Compound & Space group & Method & Real part ε_1 of the complex permittivity for 633 nm light \\
\hline
Ca4Ta3In16 & P4/mmm & ML-r2SCAN & -4.2 \\